Rough figures, taken from calculations and perturbed at random

Task: estimate the approximate HSE06 result for a N–Nb defect pair (NO–NbZr) in baddeleyite (ZrO2).
Answer: trap level Et − Ev (+3/0) 1.74 eV